Machine-learning estimates, not calculations

According to ML-estimated r2SCAN, As_Si + V_Si complex [-2] in Si in Fd-3m (diamond-cubic) has a kinetic barrier to long-range diffusion of 1.12 eV.
At the estimated r2SCAN level, Ta_int with charge 0 in YOF (rhombohedral) shows a migration energy of 1.65 eV.
According to surrogate r2SCAN, P migration by the interstitial mechanism in SiC in F-43m (3C, charge +1) has a hopping barrier for long-range diffusion of 1.94 eV.
At the surrogate HSE06 level, vanadium hopping between interstitial positions in monoclinic zirconium dioxide in No. 14 (3+ charge state) shows a migration barrier of 2.32 eV.
At the ML-predicted r2SCAN level, substitutional Ca on the Ti sublattice diffusing with a Ti vacancy carrying total charge -6 in TiO2 in I41/amd (anatase) shows a diffusion barrier of 2.16 eV.
At the ML-HSE06 level, interstitially diffusing Sn [+2] in ZnTe (zinc-blende) shows a rate-limiting migration barrier of 1.08 eV.